Estimates from a network trained on simulations for materials that may not exist

At the ML-r2SCAN+rVV10 level, a-Sn30Te56S14 (remark: a learned potential made the glass) shows an E of 23.4 GPa.